Surrogate-model predictions

compound & symmetry & case & method & result \\
\hline
zinc-blende CdTe & F-43m & Br on Te's site next to Cd on Te's site & ML-predicted HSE06 & E_b (neutral defects, > 0 is attractive) 0.3 eV \\
monoclinic zirconium oxide & - & Mn–P complex (Mn_Zr–P_Zr) & ML-estimated HSE06 & E_b (E_F = E_v + E_g/2, > 0 is attractive) 0.55 eV \\
hexagonal lanthanum(III) oxide & - & Nb–Zr complex (Nb_La–Zr_La) & surrogate HSE06 & E_b (Nb_La⁰ + Zr_La¹⁻ → (Nb_La–Zr_La)¹⁻, > 0 is attractive) 0.39 eV \\
baddeleyite-type hafnium dioxide & - & Mg–Ni complex (Mg_Hf–Ni_i) & ML-estimated HSE06 & E_b (Mg_Hf²⁻ + Ni_i⁰ → (Mg_Hf–Ni_i)²⁻, > 0 is attractive) 0.77 eV \\
hafnon (hafnium orthosilicate) & - & Cl–S complex (Cl_O–S_O) & estimated HSE06 & E_b (n-type limit, E_F = E_c, > 0 is attractive) 0.05 eV \\
zinc-blende indium(III) phosphide & F-43m & O–Ta complex (O_P–Ta_In) & surrogate HSE06 & E_b (O_P¹⁺ + Ta_In¹⁺ → (O_P–Ta_In)²⁺, > 0 is attractive) 0.09 eV \\
α-Al2O3 & R-3c & vacancy of Al next to a vacancy of Al & estimated HSE06 & E_b (Va_Al¹⁻ + Va_Al¹⁻ → (Va_Al–Va_Al)²⁻, > 0 is attractive) 1.07 eV \\
rhombohedral perovskite lanthanum aluminum oxide & - & As–N complex (As_La–N_i) & ML-estimated HSE06 & E_b (As_La²⁺ + N_i¹⁺ → (As_La–N_i)³⁺, > 0 is attractive) 1.01 eV \\